Learned estimates of DFT results for real and hypothetical materials (not simulated directly):

[ML-r2SCAN] CaPdGaSi in R3m: plasma frequency ω_p = 5.12 eV
[ML-r2SCAN with HSE06 band edges] ZnSr2O3 in Immm, La incorporated on the Sr sublattice, in the growth limit that most favours this defect (remark: further charges may be stable): formation energy with the Fermi level at midgap = -0.65 eV
[ML-r2SCAN] Sr2Cu2US5 in C2/m, (100)-oriented surface: valence band maximum below the vacuum level = 4.35 eV
[ML-r2SCAN+rVV10] amorphous Mo59La27B14 oxide (remark: a learned potential made the glass): dens. = 5.11 g/cm3
[ML-r2SCAN] Mn2Pd6Cu in C2/m: plasma frequency ω_p = 3.60 eV
[ML-r2SCAN+rVV10] GaTe monolayer contacted by Cd(10-10): unrelaxed W_sep = 0.32 J m⁻²
[ML-r2SCAN] BaTh3C2N2 in R-3m: modulus of rigidity = 65 GPa
[ML-r2SCAN on a learned potential's paths] SrCa7Zn8O16 in Cm, Zn diffusion via vacancies, ion charge: 2, path: the easiest: E_mig = 1.27 eV
[ML-r2SCAN with hybrid band edges] amorphous Mg2Y2O5 on an InAs substrate (remark: a learned potential made the glass; this method failed a lab check): CBO (Mg2Y2O5 relative to InAs) = 3.08 eV
[an ML model of the study of adsorption in HSE06+D4 (starting from r2SCAN's structures)] Mg2RuBi in P63/mmc, (0001)-oriented surface: E_ads(O) from HSE06+D4 = -0.71 eV
[ML-r2SCAN+rVV10] Sr3SeS2 in P-3m1 (remark: without LO-TO splitting): ω_max(Γ) = 250 cm⁻¹
[ML-r2SCAN] VRhPrGe in P4mm: plasma frequency ω_p = 2.46 eV
[ML-HSE06] Ho2Be9Si7SeO25 in C2: high-frequency dielectric constant = 2.99
[ML-r2SCAN] KHo(SeO4)2·H2O in P21/c: effective hole mass = 17.8 mₑ
[ML-r2SCAN with HSE06's shift] amorphous Ge0.18P0.07Te0.12Se0.63 (remark: a learned potential made the glass; this method failed a lab check): estimated band gap energy by the Tauc method = 1.44 eV
[ML-r2SCAN+rVV10] Mg2CdZn2O5 in I-4m2, (100) surface, from the bulk band edges: valence band maximum below the vacuum level = 5.64 eV
[ML-HSE06] CaSi4C4 in R-3m, O incorporated on the C sublattice (remark: further charges may be stable): (+1/0) charge transition level above the VBM = 1.47 eV
[ML-HSE06] amorphous Ga0.06Ge0.05Se0.66S0.23 (remark: a learned potential made the glass): estimated bandgap energy with band tails omitted = 2.21 eV
[ML-r2SCAN+D3] amorphous Ge0.12As0.04Sb0.1Se0.74 (remark: a learned potential made the glass): ΔE_form = -0.09 eV per atom
[ML-r2SCAN with HSE06 band edges] TaPd2/AlGaN2(10-10) metal-semiconductor junction (remark: this method failed a lab check): electron Schottky barrier = 1.66 eV
[ML-HSE06] RbCdBr3 in Pnma, (011) surface, from the bulk band edges: valence band maximum below the vacuum level = 7.31 eV
[ML-HSE06] MgF2 in Pnma, vacancy on the F sublattice (remark: further charges may be stable): (+1/0) charge transition level above the VBM = 7.51 eV
[ML-r2SCAN+rVV10] amorphous Sn0.67W0.2Ge0.13O2.2 (remark: a learned potential made the glass): E = 94 GPa
[ML-r2SCAN] BaPd5Si in P3221: bulk modulus B_0 = 109 GPa
[ML-r2SCAN+rVV10] AuSbS2 in R-3m: electron effective mass = 0.263 mₑ
[ML-HSE06 with spin–orbit coupling] ZnS0.0625Te0.9375/Zn0.0625Cd0.9375Se heterojunction, (110) orientation, at the in-plane lattice constant of Hg0.625Zn0.375Te (remark: this method failed a lab check): VBO (ZnS0.0625Te0.9375 relative to Zn0.0625Cd0.9375Se) = 0.70 eV
[ML-HSE06] BiZnO2F in P21/m: estimated band gap = 4.23 eV
[ML-r2SCAN+U] Ti2TaNbO8 in Imm2: electron effective mass = 1.93 mₑ
[ML-r2SCAN+rVV10] Mo(110) on IrSi(010) (MnP structure) (remark: this method failed a lab check): work of separation = 4.77 J m⁻²
[ML-HSE06] Sr6Y5Al5S21 in C2/c, (010)-oriented surface, from the bulk band edges: valence band maximum below the vacuum level = 5.26 eV
[ML-r2SCAN] Al(Cd) alloy at 550 K: free energy of grain boundary segregation = -0.38 eV
[ML-r2SCAN+rVV10] amorphous Ni0.19C0.74N0.07 (mass density 2.849 g cm⁻³) (remark: a learned potential made the glass): per-atom formation energy = 0.45 eV per atom